Estimated by a model fitted to DFT

{"formula": "Zr(0001) on a Li2SiO3(100) substrate", "xc": "ML-r2SCAN+rVV10", "remark": "this method failed a lab check: a work of adhesion's change between two substrates", "work of separation W_sep [J/m²]": 1.05}
{"formula": "CoAl(110) on Zr-ended SrZrO3(101) (orthorhombic perovskite structure)", "xc": "ML-r2SCAN+rVV10", "remark": "this method failed a lab check: a work of adhesion's change between two substrates", "work of separation W_sep [J/m²]": 1.68}
{"formula": "ZrTe(11-20)/Ir(111) stack", "xc": "ML-r2SCAN+rVV10", "work of separation W_sep [J/m²]": 3.07}
{"formula": "Ti2GaC(0001)/PtIn2(111) stack", "xc": "ML-r2SCAN+rVV10", "work of separation W_sep [J/m²]": 2.94}
{"formula": "NiB(110)/Ru(10-11) stack", "xc": "ML-r2SCAN+rVV10", "work of separation W_sep [J/m²]": 3.99}
{"formula": "Ca4Sb2O(001)/CdZnTe2(100) [zincblende (110)] stack", "xc": "ML-r2SCAN+rVV10", "work of separation W_sep [J/m²]": 0.4}
{"formula": "Zr(0001) on a baddeleyite-structured ZrO2(001) substrate", "xc": "ML-r2SCAN+rVV10", "remark": "this method failed a lab check: a work of adhesion's change between two substrates", "work of separation W_sep [J/m²]": 2.73}
{"formula": "CuAlS2(101)/HfS2(0001) stack", "xc": "ML-r2SCAN+rVV10", "work of separation W_sep [J/m²]": 0.25}
{"formula": "TiGa3(112)/Pd5B2(100) stack", "xc": "ML-r2SCAN+rVV10", "work of separation W_sep [J/m²]": 3.27}
{"formula": "Ni3Sn4(20-1)/Co2AlSi2(0001) stack", "xc": "ML-r2SCAN+rVV10", "work of separation W_sep [J/m²]": 2.55}
{"formula": "Ra(110)/RuO2(110) stack", "xc": "ML-r2SCAN+rVV10", "work of separation W_sep [J/m²]": 2.87}
{"formula": "Sr(111) on YAlO3(010) (orthorhombic perovskite structure)", "xc": "ML-r2SCAN+rVV10", "remark": "this method failed a lab check: a work of adhesion's change between two substrates", "work of separation W_sep [J/m²]": 2.39}